Rough figures, taken from calculations and perturbed at random

{"formula": "hafnia", "sg": "Pca2₁", "case": "N_O–Ti_Hf", "xc": "approximate HSE06", "pair binding energy (N_O (q = -1) + Ti_Hf (q = -2) -> (N_O-Ti_Hf) (q = -3), positive means attraction) [eV]": -0.43}